Properties predicted by machine learning for real and hypothetical materials (not simulated directly):

We ran ML-r2SCAN on B$_{2}$Li$_{3}$O$_{6}$Y (space group P2$_{1}$/c, No. 14) and found that its hole effective mass is 3 m0.

When Rb6CoGe5Pb3S16 (space group C2) is calculated with ML-r2SCAN, averaged at 300 K, over all directions, the direction-averaged hole mass is 7 m0.

When Cs3K3Cu6As4 (space group P63mc) is calculated with ML-r2SCAN+rVV10, the hole effective mass is 1.3 m0.

When LiBrO$_{2}$·3H$_{2}$O (space group P$\bar{1}$, No. 2) is calculated with ML-r2SCAN+rVV10, the hole effective mass is 6 m0.

When As$_{3}$K$_{4}$La$_{3}$Na$_{2}$Se$_{12}$ (space group P$\bar{1}$, No. 2) is calculated with ML-r2SCAN+rVV10, the hole effective mass is 4 m0.

When HgCd2O2S (space group Cmce) is calculated with ML-HSE06 with spin-orbit coupling where it matters, averaged at 300 K, over all directions, the HSE06 mean hole effective mass m$_{h}$* is 1.1 m0.

We ran ML-r2SCAN+rVV10 on C$_{22}$H$_{28}$I$_{2}$V$_{4}$O$_{2}$PbS$_{2}$ (space group P$\bar{1}$, No. 2) and found that its hole effective mass is 20 m0.

We ran ML-r2SCAN on H$_{2}$ILaO$_{2}$ (space group P2$_{1}$/m, No. 11) and found that its hole effective mass is 1.0 m0.

When LT-H$_{4}$Mg$_{2}$Ni is calculated with ML-r2SCAN, the hole effective mass is 1.4 m0.

We ran ML-r2SCAN+U on AsCoO$_{6}$Sr (space group P312, No. 149) and found that its hole effective mass is 5 m0.

When F$_{2}$N$_{2}$O$_{2}$Rb$_{8}$S$_{16}$ (space group P2$_{1}$/c, No. 14) is calculated with ML-r2SCAN+rVV10, the hole effective mass is 12 m0.

We ran ML-r2SCAN on Al4SiO8 (space group C2/m) and found that its hole effective mass is 4 m0.

When CsCuSe$_{4}$ (space group P2$_{1}$2$_{1}$2$_{1}$, No. 19) is calculated with ML-r2SCAN+rVV10, the hole effective mass is 3 m0.

When BiCsNa$_{2}$PS$_{7}$Tl$_{3}$ (space group P1, No. 1) is calculated with ML-r2SCAN+rVV10, the hole effective mass is 1.5 m0.

We ran ML-r2SCAN on FrLiO$_{4}$S (space group R3, No. 146) and found that its hole effective mass is 12 m0.

When Ag$_{2}$F$_{4}$Mn (space group P6$_{3}$/mmc, No. 194) is calculated with ML-r2SCAN+U, the hole effective mass is 6 m0.

We ran ML-r2SCAN+rVV10, averaged at 300 K on NaScO2 (space group Pna21) and found that its direction-averaged hole mass is 5 m0.

When AgSbSe$_{2}$ (space group F$\bar{4}$3m, No. 216) is calculated with ML-r2SCAN, the hole effective mass is 0.4 m0.

We ran ML-r2SCAN on TbNd₃Al₃InH₂₄ (space group P2₁) and found that its hole effective mass is 1.2 m0.

We ran ML-r2SCAN+rVV10 on KEr6CI12 (space group R-3) and found that its hole effective mass is 6 m0.

When Na$_{2}$Rh$_{2}$Se$_{6}$Sn (space group C2/m, No. 12) is calculated with ML-r2SCAN, the hole effective mass is 1.3 m0.

We ran ML-r2SCAN on Ga$_{2}$PdTe$_{4}$ (space group I4/m, No. 87) and found that its hole effective mass is 0.7 m0.

When CaO$_{9}$P$_{3}$Tl (space group P$\bar{6}$c2, No. 188) is calculated with ML-r2SCAN, the hole effective mass is 2.9 m0.

We ran ML-r2SCAN on Ba$_{8}$La$_{8}$Lu$_{7}$O$_{48}$Ti$_{8}$Tl (space group P1, No. 1) and found that its hole effective mass is 4 m0.